Estimated by a model fitted to DFT

ML-estimated r²SCAN+rVV10 predicts that a tetragonal V3B2(100)/hexagonal YCuO2(11-22) stack (remark: this method failed a lab check: work of separation) has a separation work of 2.6 J/m^2.
ML-estimated r²SCAN+rVV10 gives a Cu3Au-type PaIr3(100)/orthorhombic PtGe(001) stack a separation work of 3.71 J/m^2.
ML-estimated r²SCAN+rVV10 gives a tetragonal WB(001)/delafossite CuCrO2(1-102) stack (remark: this method failed a lab check: work of separation) a separation work of 2.18 J/m^2.
ML-estimated r²SCAN+rVV10 gives I4/mmm TiAl3(001) on Pm-3m PbTiO3(110) (remark: this method failed a lab check: work of separation) a separation work of 2.22 J/m^2.
ML-estimated r²SCAN+rVV10 gives Sc(0001)/YPO4(100) (zircon structure) (remark: this method failed a lab check: a work of adhesion's change between two substrates) an ideal work of separation (W_sep) of 1.46 J/m^2.
ML-estimated r²SCAN+rVV10 gives Fm-3m Cu(111) on Fm-3m RbF(100) (remark: this method failed a lab check: work of separation) a separation work of 0.32 J/m^2.
ML-estimated r²SCAN+rVV10 predicts that an antiperovskite Ti3AlN(110)/fcc Pd(100) stack has a separation work of 5.52 J/m^2.
ML-estimated r²SCAN+rVV10 gives a rutile IrO2(110)/tetragonal CoSn2(110) stack a separation work of 2.27 J/m^2.
ML-estimated r²SCAN+rVV10 gives R-3m KPrTe2(10-14) on P-4m2 InGaP2(100) [zincblende (110)] a separation work of 0.43 J/m^2.
ML-estimated r²SCAN+rVV10 gives Be(0001)/GeO2(0001) (quartz structure) (remark: this method failed a lab check: a work of adhesion's change between two substrates) an ideal work of separation (W_sep) of 0.3 J/m^2.
ML-estimated r²SCAN+rVV10 predicts that a tetragonal LaOF(101)/tetragonal K2PtCl4(100) stack has a separation work of 0.32 J/m^2.
ML-estimated r²SCAN+rVV10 predicts that a hexagonal Nb2AlC(0001)/hexagonal ZrB2(10-11) stack has a separation work of 4.43 J/m^2.
ML-estimated r²SCAN+rVV10 predicts that a cubic Na2Se(110)/orthorhombic CaBr2(110) stack has a separation work of 0.37 J/m^2.
ML-estimated r²SCAN+rVV10 gives Cd(0001) on Si-ended RuSi(111) (caesium chloride structure) (remark: this method has passed no lab check, and failed one on pairs that react) an ideal work of separation (W_sep) of 1.41 J/m^2.
ML-estimated r²SCAN+rVV10 predicts that a cubic ScSe(100)/cubic HfC(100) stack has a separation work of 1.02 J/m^2.
ML-estimated r²SCAN+rVV10 predicts that a hexagonal Pt2B(0001)/orthorhombic YSi(010) stack has a separation work of 3.23 J/m^2.